Neural-network predictions for real and hypothetical materials:

With ML-DFT (r2SCAN), we obtain for Cu8S3As2N3 [P-3m1] an estimated E_gap of 0.00 eV. With ML-DFT (r2SCAN), we obtain for a-Ta₁₇.₅Ge₁₅.₆O₅₀.₉N₁₆.₁ (remark: a learned potential made the glass) a form. energy of -2.09 eV per atom. Calculations on Nb₁₁WB₁₂ (niobium tungsten boride) [Amm2, orthorhombic] with ML-DFT (r2SCAN) yield a bulk modulus K of 281 GPa. Calculations on the KₓNa₁₋ₓTaO₃ (x = 0.5)/LaₓY₁₋ₓScO₃ (x = 0.5) heterojunction (substrate: GdScO₃(001)) with an ML model of a dielectric-dependent hybrid+SOC (remark: this method failed a lab check) yield a conduction band offset of La₀.₅Y₀.₅ScO₃ with respect to K₀.₅Na₀.₅TaO₃ of 2.58 eV. With ML-r2SCAN+rVV10, we obtain for intermetallic AuIn₂Bi [P3̄m1, trigonal] an estimated E_gap of 0.00 eV. Calculations on K₄HgMn₃F₁₂ (potassium mercury manganese fluoride) [Im3̄m, cubic] with ML-DFT (r2SCAN) yield an estimated E_gap of 1.15 eV. Calculations on a film of cubic SrF₂ (110) on cubic SnF₃ (100) with ML-r2SCAN+rVV10 (remark: this method failed a lab check) yield a work of separation (WoS) of 0.62 J/m^2. With ML-DFT (r2SCAN), we obtain for an Yb₃Si₅ contact on BP (001) an interfacial energy γ of 0.78 J/m^2. With ML-DFT (r2SCAN), we obtain for LiHfBiSe₂O₅ [I4̄3m, cubic] a mh of 1.75 m0. Calculations on LaSbTe [Pnma] (temperature: 300) with ML-DFT (r2SCAN) yield an isotopically pure average lattice thermal conductivity at 300 K (r2SCAN, BTE) of 3.7 W m⁻¹ K⁻¹. With ML-r2SCAN+rVV10 with HSE06 band edges, we obtain for the W (110)/rock salt-type KBr (110) interface a φBn of 1.74 eV. Calculations on P63/mmc Cd(0001) on F-43m GaSb(111)A with ML-r2SCAN+rVV10 with HSE06 band edges (remark: this method failed a lab check) yield a φBn of 0.59 eV.